Estimates from a network trained on simulations for real and hypothetical materials.

formula  space group  case  theory  remark  result
LuWN$_{3}$ (lutetium tungsten nitride)  Pm  -  ML-r2SCAN  -  DOS effective mass m$_{d}$* of the conduction band 1.0 m_e
CdGa$_{2}$GeAs$_{4}$  I$\bar{4}$2m  -  ML-r²SCAN+rVV10  -  C12 51 GPa
Ca$_{2}$Ti$_{2}$FeIrO$_{10}$  P$\bar{1}$  at a temperature of 300 K  ML-r2SCAN  -  percentage of the inverse lifetime of heat-carrying phonons due to four-phonon collisions 8
B13H8Br2AtAuO  P-1  -  ML-r²SCAN+rVV10  -  SOC-corrected cohesive energy 4.6 eV atom⁻¹
CaZr2Sn2(PO4)6  R3  -  ML-r²SCAN+U  -  m$_{h}$* (ab plane) 14 m_e
NiBi$_{2}$O$_{4}$ (nickel bismuth oxide)  Fd$\bar{3}$m  -  ML-r2SCAN  -  average phonon frequency ⟨ω⟩ 258 1/cm
CsSrTaO$_{4}$ (cesium strontium tantalum oxide)  Pnma  Ta-on-Cs antisite defect, Δμ at the growth limit of lowest defect ΔH$_{f}$  ML-r²SCAN with HSE06 band edges  further charges may be stable  ΔE$_{f}$(q = +1) with the Fermi energy at the VBM 0.4 eV
CaPt3As  P4/nmm  -  ML-r2SCAN  -  optical reflectivity R at 550 nm 58 %
Ca-Al-Sn compound Ca$_{4}$Al$_{5}$Sn$_{15}$  Fmmm  -  ML-r2SCAN  -  minimum plasma energy ħω_p 3.4 eV
CaMnCoC$_{2}$ (calcium manganese cobalt carbide)  I$\bar{4}$m2  -  ML-r2SCAN  -  optical reflectivity R at 633 nm 43 %
NdBiO3  I4/m  -  ML-r2SCAN  4f levels left out  estimated volume deformation potential of the minimum direct band gap 2.0 eV
Ba$_{3}$Dy$_{2}$O$_{5}$Cl$_{2}$  I4/mmm  -  ML-r2SCAN  -  refr. index 1.9